Crystal & Symmetry & System & Functional & Remark & Result \\
\hline
In2AsP channel with a Zr0.7Zn0.3O1.24N0.31 dielectric & - & - & ML-r2SCAN with hybrid band edges & a learned potential made the glass; this method failed a lab check & conduction-edge offset (Zr0.7Zn0.3O1.24N0.31 relative to In2AsP) 2.1 eV \\
CaHg3Ru4O12 & Cmm2, #35 & - & ML-r²SCAN & - & shear modulus of elasticity 65 GPa \\
Sn2SiTe6 & C2/c & Si on Te's site & ML-HSE & further charges may be stable & acceptor level (0/−) above Ev 0.6 eV \\
ScInS3 & Cmc21 & F on S's site & ML-r2SCAN+rVV10 with HSE06 band edges & further charges may be stable & acceptor level (0/−) above Ev 1.8 eV \\
Ta3Bi & Pm-3n, #223 & (211) slab & ML-r²SCAN & - & work function 3.9 eV \\
BaCu4P10 & R3m, #160 & - & ML-r²SCAN & - & hole effective mass 0.6 m_0 \\
amorphous SiO2/HfO2 with a mixed-oxide dipole layer (75% Al, 25% Po) & - & - & ML-r²SCAN & a learned potential made the glass; this method failed a lab check; the HfO2 is largely crystalline & Vt shift -0.40 V \\
O-terminated diamond(111) contacted by ScIn3 & - & - & ML-r2SCAN with HSE06 band edges & this method failed a lab check & electron barrier height 4.1 eV \\
Ta2Co3 & Fdd2, #43 & (001) slab & ML-r²SCAN & - & work function 4.5 eV \\
a-Te0.47S0.32Y0.21 & - & - & ML-r2SCAN with HSE06's shift & a learned potential made the glass; this method failed a lab check & estimated Tauc-plot optical bandgap 1.1 eV \\
Ni4SnGe2 & Pmm2, #25 & - & ML-r²SCAN & - & plasma frequency 4.8 eV \\
C2H7BF4N4O & P21/c, #14 & - & ML-HSE & - & estimated VBM–CBM gap 6.4 eV \\
Sb3InSn2Se8 & C2/m, #12 & for T = 300 K & ML-r2SCAN+rVV10 & - & lattice thermal conductivity without isotope scattering 1.0 W/(m·K) \\
Tm2CuIn5 & P4/n, #85 & (001) slab & ML-r²SCAN & - & surface energy per unit area 1.0 J/m2 \\
ZnS(110) contacted by ZrVSi & - & - & ML-r²SCAN & - & energy per unit interface area -0.1 J/m2 \\
HfO2 with an AuTi metal gate & - & - & ML-r²SCAN & a learned potential made the glass & unrelaxed interfacial separation energy per unit area 2.9 J/m2 \\
Pt3Bi2S2 & I213, #199 & - & ML-r²SCAN & - & estimated VBM–CBM gap 0.0 eV \\
a-Zr0.57Pb0.22Ge0.21Ox & - & - & ML-r²SCAN & a learned potential made the glass & εs 19 \\
Cs5OS4 & R-3m, #166 & - & ML-r2SCAN+rVV10 & - & shear modulus of elasticity 7 GPa \\
BaSnO3/Ba0.5Sr0.5ZrO3 on SrTiO3(001) & - & - & an ML model of a dielectric-dependent hybrid+SOC & this method failed a lab check & conduction-band edge of Ba0.5Sr0.5ZrO3 above that of BaSnO3 2.1 eV \\
Al9Ag3Te4As6S2 & P21 & - & ML-r2SCAN+rVV10, quasi-harmonic to first order & - & direction-averaged linear expansion coefficient αL(300 K) computed with the r2SCAN functional 6 ppm/K \\
Ga2TeSe2 & I41md, #109 & F substitutional on Te & ML-DD-RSH-CAM & further charges may be stable & donor level (+/0) above Ev 1.5 eV \\
Cs3NaZn2Sn2 & Pm, #6 & - & ML-r²SCAN & - & hole effective mass 1.3 m_0 \\
LiCr3O8 & C2/m, #12 & - & ML-HSE & - & ΔEf -1.9 eV/atom \\
Fe3PtAs8 & P-43m & (100) surface & ML-r2SCAN+rVV10 & - & work function 4.9 eV \\
amorphous Te85Ta15 oxide & - & - & ML-r2SCAN+rVV10 & a learned potential made the glass & energy of formation from the elements -1.4 eV/atom \\
NbLiP2 & I-42d, #122 & - & ML-evGW0 & - & estimated VBM–CBM gap 0.9 eV \\
InGaAs2(110) contacted by CoSn2 & - & - & ML-r²SCAN & - & energy per unit interface area 0.6 J/m2 \\
CdGa4As4S & R3m, #160 & missing S atom, at the chemical potential limit most favorable to the defect & ML-r2SCAN with HSE06 band edges & further charges may be stable & defect formation energy E^f for a mid-gap Fermi level 0.9 eV \\
Ca3NiIn & Pmmn, #59 & - & ML-r²SCAN & - & ΔEf -0.2 eV/atom \\
amorphous P64Mg26Mo10 oxynitride with 20% N & - & - & ML-r2SCAN with HSE06's shift & a learned potential made the glass; this method failed a lab check & estimated Tauc-plot optical bandgap 4.6 eV \\
PrCuGe2 & Cmcm, #63 & - & ML-r²SCAN & - & plasma frequency 3.6 eV \\